These calculated values have been blurred a little, so none is exact.

What does approximate r2SCAN give for the charge-state transition level (2+/1+) referenced to the VBM of the Be$_{\mathrm{Ga}}$–Ti$_{\mathrm{Ga}}$ pair in β-gallium sesquioxide (remark: the host may rearrange around Be_Ga–Ti_Ga(+2))? -0.49 eV.
The approximate PBE0 prediction for the pair binding energy (La$_{\mathrm{Hf}}$[1+] + H$_{\mathrm{i}}$[1+] -> (La$_{\mathrm{Hf}}$-H$_{\mathrm{i}}$)[2+], energy cost of separating the pair) of La on Hf's site next to interstitial H in HfSiO4 (I41/amd) is 0.16 eV.
Applied to the V$_{\mathrm{N}}$–V$_{\mathrm{Si}}$ pair in beta-trisilicon tetranitride (remark: v_N–v_Si(-4) may not be converged; at or just beyond a band edge in HSE06), approximate r2SCAN gives the charge-state transition level (3-/4-) referenced to the VBM as about 4.69 eV.
The table lists the approximate r²SCAN+rVV10 W$_{ad}$ (unrelaxed) for a Rh(100) contact to monolayer TiS$_3$ (remark: the sheet didn't stay whole) as about 3.3 J m-2.
The approximate r²SCAN+rVV10 with HSE06 band edges prediction for the n-type barrier height of a P$\bar{6}$m2 MoC(11$\bar{2}$0) contact on Pmc2$_1$ AlGaN$_2$(100) [wurtzite (11-20)] (remark: this method failed a lab check: a barrier's change between two metals on one substrate) is about 1.15 eV.
Turning to diffusion of the Sb$_{\mathrm{C}}$-V$_{\mathrm{C}}$ complex in diamond-cubic carbon (#227, -1 charge state) (remark: r2SCAN's barrier changed by -0.91 eV from the smaller supercell to the larger, so it may not be converged in the cell's size), the approximate r2SCAN highest saddle-point energy for solute jumps amounts to about 9.7 eV.
With the approximate r²SCAN+rVV10 functional, the separation work for Ia$\bar{3}$d Y$_3$Al$_5$O$_{12}$(110) with an I4$_1$md TaP(101) overlayer (remark: this method failed a lab check: work of separation) works out to about 1.9 J m-2.
Here the charge-state transition level (4+/3+) referenced to the VBM for the F$_{\mathrm{O}}$–Mo$_{\mathrm{In}}$ pair in bixbyite diindium trioxide (#206) is given by approximate r2SCAN as about 1.1 eV.
Evaluating the charge-state transition level (2+/0) under the CBM for O on N's site next to interstitial H in wurtzite AlN (P63mc) with approximate HSE06 gives 3.10 eV.
The migration energy along [0 0 1] for diffusion of the Sc$_{\mathrm{Hf}}$-V$_{\mathrm{Hf}}$ complex in monoclinic hafnium(IV) oxide (#14, -5 charge state) (remark: The guest and the vacancy have formal charges of one sign, so they may repel, and be kept together only by the definition), according to approximate HSE06, is about 2.7 eV.
Entry for the F$_{\mathrm{O}}$–Si$_{\mathrm{Hf}}$ pair in ferroelectric orthorhombic hafnium(IV) oxide: approximate HSE06 pair binding energy (neutral defects, energy cost of separating the pair) = about 0.6 eV.
Approximate r2SCAN | Ge in hcp Co at 550 K | ΔE$_{seg}$ (deepest site) | 0.15 eV
The short answer is that the approximate r²SCAN (VASP, unrelaxed) electron barrier height shift for S for Si in plane 1 (site 7, with 4 Ti and 3 Si as neighbours) at a contact of amorphous Ti0.50Si0.50 on Si, wide sample 4 is about 0.01 eV.
In the case of Cu$_2$WS$_4$/antimonene bilayer (remark: this method failed a lab check: barrier for holes), the valence-band edge of antimonene above that of Cu$_2$WS$_4$ from approximate r²SCAN+rVV10 with HSE06 band edges is 1.84 eV.
Approximate r2SCAN | zinc substituted for germanium or silicon at the interface of Ge grown on Si(110) (0.8×10¹⁴/cm²) | segregation energy relative to bulk silicon | -0.9 eV
Turning to the B$_{\mathrm{Si}}$–P$_{\mathrm{Si}}$ pair in quartz (silicon(IV) oxide) (#154) (remark: the host may rearrange around B_Si–P_Si(-2)), the approximate HSE06 metastable charge-state transition level (1-/2-) referenced to the VBM amounts to about 6.51 eV.
Approximate r2SCAN segregation energy from bulk Si$_{0.75}$Ge$_{0.25}$ for an interfacial Se_Ge or Se_Si defect in the Si$_{0.75}$Ge$_{0.25}$/Si(110) heterostructure (0.6×10¹⁴/cm²) (remark: the alloy is an ordered stand-in): about 0.0 eV.
